Estimates from a network trained on simulations (not first-principles results).

[ML-DFT (r2SCAN)] Au₃HgC₂ [No. 65]: enthalpy of formation = 0.22 eV atom⁻¹
[ML-DFT (r2SCAN)] Ca3InN3 [R-3]: enthalpy of formation = -0.75 eV atom⁻¹